Estimates from a network trained on simulations for known or invented materials (not calculations)

interface of KSbO3 with SrSnO3 (substrate: KTaO3(001)) | an ML model of a dielectric-dependent hybrid+SOC (remark: this method failed a lab check) | Ec(second layer) - Ec(first layer): 2.94 eV
tetragonal BiOBr(001)/tetragonal TeO2(100) interface | ML-r2SCAN+rVV10 with HSE06 band edges | Ev(film) - Ev(substrate): -1.45 eV
monoclinic ordered Ba0.5Sr0.5ScCuS3 (space group P21/m), Cu vacancy (V(Cu)) diffusion, ion charge: 1, path: the easiest | ML-r2SCAN on a learned potential's paths | diffusion energy barrier: 1.24 eV
interface between HfRh and amorphous HfSiO4 | ML-r2SCAN (remark: a learned potential made the glass) | ideal work of separation with unrelaxed surfaces: 2.36 J/m^2
orthorhombic Rb2MoO2F4 (space group Ama2) | ML-r2SCAN | E_form: -2.77 eV atom⁻¹
NbCrN deposited on InAlAs2(110) | ML-r2SCAN | γ_int: 0.54 J/m^2
orthorhombic dilanthanum triselenide(111) surface (space group Fddd) | ML-r2SCAN | VBM depth below vacuum: 5.48 eV
tetragonal KSr4LaSe6(100) surface (space group I41/amd) | ML-r2SCAN+rVV10 | VBM depth below vacuum: 4.71 eV
tetragonal NaLa2ReO6 (space group I4mm) | ML-HSE06 | estimated energy band gap: 1.65 eV
tetragonal uranyl oxide (space group I4/mcm) | ML-r2SCAN | E_form: -3.29 eV atom⁻¹
a-Se70Si20As10 | ML-r2SCAN+D3 (remark: a learned potential made the glass) | energy of formation: -0.24 eV atom⁻¹
δ-NbN(100)/tetragonal YPO4(110) interface | ML-r2SCAN+rVV10 with HSE06 band edges (remark: this method failed a lab check) | n-type Schottky barrier height: 2.35 eV
Sc3Ru2Rh (space group P4/mmm) | ML-r2SCAN | B0: 150 GPa
a-Si14As24Te23Se39 (at.%) | an ML model of a learned potential | ρ_mass: 4.16 g/cm3
amorphous Ta46Sc41Hf13 oxide | ML-r2SCAN with HSE06's shift (remark: a learned potential made the glass; this method failed a lab check) | estimated Tauc gap: 4.88 eV
monoclinic RuPSe (space group P21/c), Ru-site vacancy | ML-r2SCAN with HSE06 band edges (remark: further charges may be stable) | ε(0/−1) − Ev: 0.53 eV
1L-MoTe2/Sb(0001) interface | ML-r2SCAN+rVV10 | work of separation without relaxation: 0.27 J/m^2
orthorhombic Mg2CdAs2 (space group Ibca) | ML-HSE06 | high-frequency dielectric constant: 9.4
orthorhombic lithium orthogermanate (space group Cmcm), F replacing O | ML-HSE06 (remark: further charges may be stable) | ε(+1/0) − Ev: 4.37 eV
orthorhombic BRuPt3Rh5(102) surface (space group Pmmn) | ML-RPBE | RPBE adsorption energy of OH: -0.05 eV
Pnma ZrPtGe(100) on P63mc ZnO(10-10) | ML-r2SCAN+rVV10 (remark: this method failed a lab check) | work of separation W_sep: 2.88 J/m^2
tetragonal AgCuHgGeTe4 (space group I-4) | ML-r2SCAN+rVV10 | Drude plasma energy ħΩ_p: 0.46 eV
cubic Li10MgIrPd8In12 (space group F-43m) | ML-r2SCAN+rVV10 | modulus of elasticity in shear: 30.5 GPa
trigonal AcCdOsO6 (space group P312) | ML-r2SCAN | E_form: -1.88 eV atom⁻¹
tetragonal YFe2BeSi(001) surface (space group I4mm) | ML-r2SCAN | WF: 2.59 eV
amorphous SiO2/HfO2 with a mixed-oxide dipole layer (75% Sn, 25% Ce) | ML-r2SCAN (remark: a learned potential made the glass; this method failed a lab check; the HfO2 is largely crystalline) | threshold-voltage change (ΔVTH): -0.168 V
Bi(0001) on ZrO2(001) (tetragonal zirconia structure) | ML-r2SCAN+rVV10 (remark: this method failed a lab check) | work of separation W_sep: 0.35 J/m^2
tetragonal CsZn2Hg2Cl9 (space group I41/a) | ML-HSE06 | high-frequency dielectric constant: 3.04
interface of NaSbO3 with BaxSr1−xTiO3 (x = 0.5) (substrate: BaTiO3(001)) | an ML model of a dielectric-dependent hybrid+SOC (remark: this method failed a lab check) | Ec(second layer) - Ec(first layer): 1.28 eV
orthorhombic copper germanium telluride(101) surface (space group Imm2) | ML-r2SCAN | γ_surf: 0.35 J/m^2
orthorhombic Ag2SO4(111)/cubic NaBr(100) interface | ML-r2SCAN+rVV10 with HSE06 band edges | Ev(film) - Ev(substrate): 0.64 eV
columbium, dilute Au impurity | ML-r2SCAN | enthalpy of solution from the pure element: -0.66 eV